Machine-learning estimates, not calculations

Compound, Space group, Case, Method, Result
ZrO₂, #137, "Ru hopping between interstitial positions, tetragonal, charge state 0", estimated HSE06 hybrid DFT, migration barrier 1.52 eV
4H-SiC, -, Cl–O complex (Cl_C–O_C), surrogate HSE06 hybrid DFT, "complex binding energy (Cl_C³⁺ + O_C²⁺ → (Cl_C–O_C)⁵⁺, positive means attraction) -2.2 eV"
β-Ga2O3, C2/m, interstitial Li next to interstitial O, ML-predicted HSE06 hybrid DFT, "complex binding energy (neutral defects, positive means attraction) 1.56 eV"
Al₂O₃, #167, "Mg hopping between interstitial positions, corundum, charge state 0", estimated r2SCAN meta-GGA, migration barrier 1.81 eV
diamond cubic Si, #227, Zn–Cl complex (Zn_Si–Clᵢ), ML-estimated HSE06 hybrid DFT, "complex binding energy (neutral defects, positive means attraction) 2.12 eV"
baddeleyite-type HfO₂, -, Al–Fe complex (Al_Hf–Feᵢ), ML-predicted HSE06 hybrid DFT, "complex binding energy (Al_Hf⁻ + Feᵢ³⁺ → (Al_Hf–Feᵢ)²⁺, positive means attraction) 1.91 eV"
zincite (ZnO), -, P–Zn complex (P_Zn–Znᵢ), ML-predicted HSE06 hybrid DFT, "complex binding energy (neutral defects, positive means attraction) -0.42 eV"
zinc blende Si₀.₅Ge₀.₅, #216, "H–Si complex (Hᵢ–Siᵢ), compositionally ordered alloy", ML-estimated HSE06 hybrid DFT, "complex binding energy (Hᵢ⁻ + Siᵢ⁺ → (Hᵢ–Siᵢ)⁰, positive means attraction) 1.67 eV"